formula  symmetry  system  functional  remark  result
Eu9W4  I4/m  -  ML-r2SCAN  -  current spin polarization -24 %
LiLuCo2Sn2  P63/mmc  -  ML-PBEsol  -  Young's modulus 121 GPa
Sr2Bi2O2Se3  C2/m  In on Bi's site, in the growth that favours it most  ML-r2SCAN with HSE06 band edges  further charges may be stable  defect formation energy of the -1 charge state for EF at the valence band edge 2.0 eV
C14H11NO4S  P-1  -  ML-r2SCAN shifted to the HSE06 gap  -  ideal solar cell efficiency for a 0.5 μm thick absorber with direct absorption only 0 %